Surrogate-model predictions

ML-estimated r2SCAN+rVV10 predicts that Pm-3m ThRh3(100) on Pm-3m CsBr(100) (remark: this method failed a lab check: work of separation) has an interface separation energy of 1.08 J/m^2.
ML-estimated r2SCAN+rVV10 predicts that cubic BaNbO₃(110)/tetragonal manganese dioxide (110) (remark: this method failed a lab check: work of separation) has an interface separation energy of 1.68 J/m^2.
ML-estimated r2SCAN+rVV10 predicts that Pnma Cr3C(010) on Fm-3m Th(111) has an interface separation energy of 3.74 J/m^2.
ML-estimated r2SCAN+rVV10 gives hexagonal LaZn₅(101̄0)/tetragonal Sr₃Ti₂O₇(001) (remark: this method failed a lab check: work of separation) an interface separation energy of 1.03 J/m^2.
ML-estimated r2SCAN+rVV10 predicts that orthorhombic zirconium monosilicide (001)/rhombohedral sodium yttrium sulfide (0001) (remark: this method failed a lab check: work of separation) has an interface separation energy of 0.46 J/m^2.
ML-estimated r2SCAN+rVV10 gives hexagonal molybdenum monocarbide (112̄0)/CrSi2-type niobium digermanide (0001) an interface separation energy of 3.77 J/m^2.
ML-estimated r2SCAN+rVV10 predicts that cotunnite-type barium hydride (001)/trigonal lanthanum oxide (0001) has an interface separation energy of 0.84 J/m^2.
ML-estimated r2SCAN+rVV10 gives ruthenium(0001) on a disilicon dinitride oxide (110) substrate (remark: this method failed its lab check) a work of interfacial separation per unit area of 2.14 J/m^2.
ML-estimated r2SCAN+rVV10 gives orthorhombic IrGe(011)/cubic YbHg(100) an interface separation energy of 2.99 J/m^2.
ML-estimated r2SCAN+rVV10 predicts that orthorhombic Pd₃S(001)/trigonal calcium magnesium nitride (0001) (remark: this method failed a lab check: work of separation) has an interface separation energy of 1.62 J/m^2.
ML-estimated r2SCAN+rVV10 gives Pm-3m SrTl(110) on Pn-3m SiC2N4(110) (remark: this method failed a lab check: work of separation) an interface separation energy of 0.81 J/m^2.
ML-estimated r2SCAN+rVV10 predicts that Cu3Au-type HfIr₃(100)/tetragonal Rb₂HgO₂(101) (remark: this method failed a lab check: work of separation) has an interface separation energy of 1.65 J/m^2.